# Predictions of a model fitted to DFT for possibly hypothetical materials (not calculations)

With ML-DFT-r2SCAN, we obtain for La2SnS5 (space group Pnma, no. 62) (remark: without LO-TO splitting) a highest optical phonon frequency at Γ of 339 cm-1.
Calculations on Mg7Si2O8(OH)6 (space group P6_3, no. 173) with ML-DFT-r2SCAN (remark: without LO-TO splitting) yield a highest optical phonon frequency at Γ of 3470 cm-1.
Calculations on In2CrS4 (space group Imma, no. 74) with ML-DFT-r2SCAN (remark: without LO-TO splitting) yield a highest optical phonon frequency at Γ of 343 cm-1.
Calculations on BaCaZnAs2 (space group Cmc2_1, no. 36) with ML-r2SCAN+rVV10 (remark: without LO-TO splitting) yield a highest optical phonon frequency at Γ of 248 cm-1.
With ML-DFT-r2SCAN, we obtain for CaTb2O4 (space group Pnma, no. 62) (remark: without LO-TO splitting) a highest optical phonon frequency at Γ of 639 cm-1.
Calculations on KAsO(PO4) (space group P2_12_12_1, no. 19) with ML-r2SCAN+U (remark: without LO-TO splitting) yield a highest optical phonon frequency at Γ of 1207 cm-1.
With ML-DFT-r2SCAN, we obtain for La4Au2S9 (space group Pbcn) (remark: without LO-TO splitting) a highest optical phonon frequency at Γ of 382 cm-1.
With ML-DFT-r2SCAN, we obtain for K2UMnO6 (space group Fdd2, no. 43) (remark: without LO-TO splitting) a highest optical phonon frequency at Γ of 804 cm-1.
Calculations on Cu3Ge4 (space group Pnma, no. 62) with ML-DFT-r2SCAN (remark: without LO-TO splitting) yield a highest optical phonon frequency at Γ of 251 cm-1.
Calculations on KSrAs (space group P4/nmm, no. 129) with ML-DFT-r2SCAN (remark: without LO-TO splitting) yield a highest optical phonon frequency at Γ of 169 cm-1.
With ML-r2SCAN+rVV10, we obtain for Ca3In2P4 (space group Pnnm) (remark: without LO-TO splitting) a highest optical phonon frequency at Γ of 340 cm-1.
With ML-r2SCAN+rVV10, we obtain for Ag3Ga2P3 (space group Cmc2_1, no. 36) (remark: without LO-TO splitting) a highest optical phonon frequency at Γ of 376 cm-1.
With ML-r2SCAN+U, we obtain for La3GaO6 (space group Cmc21) (remark: without LO-TO splitting) a highest optical phonon frequency at Γ of 631 cm-1.
Calculations on modderite (cobalt arsenide) with ML-DFT-r2SCAN (remark: without LO-TO splitting) yield a highest optical phonon frequency at Γ of 302 cm-1.
With ML-DFT-r2SCAN, we obtain for PbIn2S4 (space group C2/m) (remark: without LO-TO splitting) a highest optical phonon frequency at Γ of 312 cm-1.
Calculations on BiGeAsO6 (space group P312) with ML-DFT-r2SCAN (remark: without LO-TO splitting) yield a highest optical phonon frequency at Γ of 721 cm-1.
Calculations on Sm4Re3Al5 (space group Amm2) with ML-DFT-r2SCAN (remark: without LO-TO splitting) yield a highest optical phonon frequency at Γ of 358 cm-1.
With ML-r2SCAN+U+rVV10, we obtain for NH4Ni(HCO2)Br2 (space group C2/c, no. 15) (remark: without LO-TO splitting) a highest optical phonon frequency at Γ of 3539 cm-1.
Calculations on Hf3Sc9Zn4Ir8 (space group R-3c, no. 167) with ML-DFT-r2SCAN (remark: without LO-TO splitting) yield a highest optical phonon frequency at Γ of 284 cm-1.
With ML-r2SCAN+U, we obtain for NaW2(PO4)3 (space group C2, no. 5) (remark: without LO-TO splitting) a highest optical phonon frequency at Γ of 1223 cm-1.
Calculations on strontium molybdate(IV) (SrMoO3) (space group Ibam, no. 72) with ML-r2SCANh (remark: without LO-TO splitting) yield a highest optical phonon frequency at Γ of 742 cm-1.
Calculations on Ba2ZnSi2O7 (space group P-421m) with ML-r2SCAN0 (remark: without LO-TO splitting) yield a highest optical phonon frequency at Γ of 1026 cm-1.
Calculations on Ra6Hf5TiO18 (space group C2/m) with ML-DFT-r2SCAN (remark: without LO-TO splitting) yield a highest optical phonon frequency at Γ of 775 cm-1.
Calculations on EuGd2Te4 (space group Pnma) with ML-DFT-r2SCAN (remark: without LO-TO splitting) yield a highest optical phonon frequency at Γ of 158 cm-1.